Machine-learning estimates, not calculations

[ML-estimated r2SCAN+rVV10] cubic YAg(100) on an orthorhombic SrRuO3(010) substrate: interfacial work of separation = 5.37 J m⁻²